ML-DFT (r2SCAN) gives tetragonal CaPd₂PtB (space group P4mm, tetragonal) an electrical resistivity times electron mean free path (ρ·λ) for transport along the best axis of 14.2 ×10⁻¹⁶ Ω m².

ML-DFT (r2SCAN) gives hexagonal CTiSn (space group P6̄2m, hexagonal) an electrical resistivity times electron mean free path (ρ·λ) for transport along the best axis of 10.4 ×10⁻¹⁶ Ω m².

ML-DFT (r2SCAN) predicts that hexagonal CsCo₂Al₉ (space group P6/mmm, hexagonal) has an electrical resistivity times electron mean free path (ρ·λ) for transport along the best axis of 21.5 ×10⁻¹⁶ Ω m².

ML-DFT (r2SCAN) predicts that trigonal CaGeCu₂Ga₂ (space group P3̄m1, trigonal) has an electrical resistivity times electron mean free path (ρ·λ) for transport along the best axis of 10.8 ×10⁻¹⁶ Ω m².

ML-DFT (r2SCAN) predicts that rhombohedral Sc₂Pd₆Al (space group R3̄m, rhombohedral) has an electrical resistivity times electron mean free path (ρ·λ) for transport along the best axis of 15.2 ×10⁻¹⁶ Ω m².

ML-DFT (r2SCAN) gives tetragonal MnFe₅Si₂ (space group P4/mmm, tetragonal) an electrical resistivity times electron mean free path (ρ·λ) for transport along the best axis of 11.9 ×10⁻¹⁶ Ω m².

ML-DFT (r2SCAN) gives orthorhombic La₂AlCu₂Au₄ (space group Cmmm, orthorhombic) an electrical resistivity times electron mean free path (ρ·λ) for transport along the best axis of 12.5 ×10⁻¹⁶ Ω m².

ML-DFT (r2SCAN) gives orthorhombic Y₃Gd₂Ge₂ (space group Cmmm, orthorhombic) an electrical resistivity times electron mean free path (ρ·λ) for transport along the best axis of 27.6 ×10⁻¹⁶ Ω m².

ML-DFT (r2SCAN) gives monoclinic Ca₂Ce₃Si₄ (space group P2₁/c, monoclinic) an electrical resistivity times electron mean free path (ρ·λ) for transport along the best axis of 68.7 ×10⁻¹⁶ Ω m².

ML-DFT (r2SCAN) gives triclinic LaMg₂Sn₃Pt₁₅ (space group P1, triclinic) an electrical resistivity times electron mean free path (ρ·λ) for transport along the best axis of 19.1 ×10⁻¹⁶ Ω m².

ML-DFT (r2SCAN) gives monoclinic Pd₃Al (space group C2/m, monoclinic) an electrical resistivity times electron mean free path (ρ·λ) for transport along the best axis of 12.9 ×10⁻¹⁶ Ω m².

ML-DFT (r2SCAN) predicts that rhombohedral Ba₇Sc(BO₃)₆ (space group R3̄, rhombohedral) has an electrical resistivity times electron mean free path (ρ·λ) for transport along the best axis of 108 ×10⁻¹⁶ Ω m².

ML-DFT (r2SCAN) predicts that tetragonal NbCu₃Ag₆Ir₃S₁₆ (space group I4̄, tetragonal) has an electrical resistivity times electron mean free path (ρ·λ) for transport along the best axis of 35.6 ×10⁻¹⁶ Ω m².

ML-DFT (r2SCAN) predicts that rhombohedral Y₃Ni₇Rh₂ (space group R3̄m, rhombohedral) has an electrical resistivity times electron mean free path (ρ·λ) for transport along the best axis of 15.8 ×10⁻¹⁶ Ω m².

ML-DFT (r2SCAN) gives monoclinic Cr₅Ni₄Pd₂Ru₃W₃ (space group C2/m, monoclinic) an electrical resistivity times electron mean free path (ρ·λ) for transport along the best axis of 14.5 ×10⁻¹⁶ Ω m².

ML-DFT (r2SCAN) predicts that orthorhombic Ti₆VPd₅ (space group Cmmm, orthorhombic) has an electrical resistivity times electron mean free path (ρ·λ) for transport along the best axis of 12.0 ×10⁻¹⁶ Ω m².